Values estimated by a neural network for real and hypothetical materials

When the (100) surface of Zr2RhZn3 (P4/mmm) is calculated with ML-r²SCAN, the work function is 4.00 eV.

When a B substitutional on Te in Cd$_{2}$ZnTe$_{3}$ (Cc, #9) is calculated with ML-r²SCAN+rVV10 with HSE06 band edges (remark: further charges may be stable), the transition level above valence band (0/-1) is 0.20 eV.

We ran ML-PBEsol on Cs$_{5}$Rb$_{15}$Mg$_{10}$Si$_{4}$P$_{6}$ (Cm, #8) and found that its shear modulus is 6.1 GPa.

We ran ML-evGW0 on YAlSiTe (P3m1) and found that its predicted band gap is 0.77 eV.

When a single ruthenium impurity atom in bcc nickel is calculated with ML-r²SCAN, the heat of solution from its element is 0.55 eV.

When Cs2Ra3CdSnPo3 (P222) is calculated with ML-HSE06, the electronic permittivity is 6.99.

We ran ML-HSE06 + spin-orbit coupling on GaAs0.375P0.625/GaAs on AlAs0.25P0.75(001) (remark: this method failed a lab check) and found that its hole barrier from the first layer into the second is -0.40 eV.

We ran ML-r²SCAN on UTaW6N12 (10-11) (P-31m) and found that its work function is 4.58 eV.

When EuCuMnTe$_{3}$ (Cmcm, #63) is calculated with ML-HSE06, the predicted band gap is 0.00 eV.

We ran ML-r²SCAN+rVV10 on amorphous Te55Zr45 oxide (remark: a learned potential made the glass) and found that its density is 5.28 g/cm³.

When Gd$_{5}$Si$_{3}$ in contact with ZnO (0001) is calculated with ML-r²SCAN with HSE06 band edges (remark: this method failed a lab check; 4f levels left out), the electron barrier is -0.56 eV.

When ZrOs$_{2}$ in contact with CdSe (10$\bar{1}$0) is calculated with ML-r²SCAN with HSE06 band edges (remark: this method failed a lab check), the electron barrier is -0.22 eV.